To the reader: each result here is what a machine-learned model estimates the named functional would give, not a calculation or measurement. Some random noise has been added.

In ML-estimated r²SCAN, the work of separation associated with an interface holding N at 1/4 monolayer coverage between Al (111) and B-terminated aluminium diboride-type ZrB$_2$ (0001) (remark: not checked against measurements) is 2.2 J/m^2.
System: the arsenic-scandium pair (As(N)–Sc(i)) in wurtzite AlN; functional: ML-estimated HSE; binding energy of the complex for neutral pair from neutral constituents (energy cost of separating the pair): 1.0 eV.
The ML-estimated r²SCAN number for the dopant segregation energy (best interface site relative to the semiconductor interior, negative if the interface is preferred) of one W atom in an interstitial position at the plane of contact between Cd (hcp) and Si (110) (remark: an idealized interface) is about -1.4 eV.
Note that the ML-estimated HSE neutral binding energy (referenced to the two isolated neutral defects, positive if pairing is favoured) for the Bi-on-Mo substitution directly beside a single S atom replacing Mo in monolayer MoTe$_2$ is about 0.9 eV.
Q: What is the ML-estimated r²SCAN bulk-to-interface transfer energy (dopant energy at the best interface site minus that in the semiconductor) for an interface between Pb (fcc) and Si (111) containing Ge on the Si sublattice (remark: an idealized interface)? A: -0.18 eV.
Modelling the N_i defect at the interface between Ta and Si (110) (remark: an idealized interface) with ML-estimated r²SCAN, one finds that the dopant segregation energy (best interface site relative to the semiconductor interior, negative if the interface is preferred) is -1.86 eV.
For a system consisting of the iron interstitial neighboring the gold interstitial in zincblende SiGe (alloy in an ordered configuration), the ML-estimated HSE binding energy (positive if they attract) (between neutral defects) is 0.92 eV.
Entry for niobium in an interstitial position paired with boron on the germanium site in zinc blende Si0.5Ge0.5 (modeled as an ordered alloy): ML-estimated HSE binding energy of the complex for neutral defects (positive means attraction) = about 1.02 eV.
The short answer is that the ML-estimated HSE binding energy of the complex (positive if bound) for neutral pair from neutral constituents for the N_{i}-Na_{i} associate in zinc blende Si0.5Ge0.5 (F-43m, chemically ordered alloy) is 1.5 eV.
The ML-estimated r²SCAN number for the best-site segregation energy of the Zn_Si substitutional defect at the interface of Si (110) with an overlayer of TiPt$_3$ (relaxed from COD 1539263) (remark: an idealized interface) is about -2.1 eV.
The value we adopt for the ML-estimated HSE pair binding energy (neutral defects, > 0 is attractive) of a Re–Hf defect pair (Re_{Ge}–Hf_{Ge}) in diamond-cubic Ge is 0.99 eV.
